compound, space group, theory, ε∞
AgTaO₃, R3c, ML-r2SCAN meta-GGA, 5.78